Machine-learning estimates, not calculations

We ran ML-predicted HSE06 on the nearest-neighbour pair of one H atom in an interstitial position and substitutional P on the Hf site in monoclinic HfO2 (remark: shallow levels aren't counted) and found that its transition level above valence band (-2/-4) is 5.31 eV. When an empty O lattice site immediately neighbouring an interstitial N atom in wurtzite ZnO in P63mc is calculated with ML-HSE06 (remark: shallow levels aren't counted), the +2/+1 charge-state transition energy above the VBM is 0.27 eV.